ML-DFT (r2SCAN) predicts that Mo3GaB8 [P-4] has a least unscreened plasma energy over polarisations of 2.75 eV. ML-DFT (r2SCAN) predicts that BAg [P4/nmm, No. 129] has a least unscreened plasma energy over polarisations of 4.04 eV. ML-DFT (r2SCAN) predicts that Tb2AgSn3Pt9 [P-62m, No. 189] has a least unscreened plasma energy over polarisations of 2.92 eV. ML-DFT (r2SCAN) gives YPt3As [I4mm] a least unscreened plasma energy over polarisations of 3.74 eV.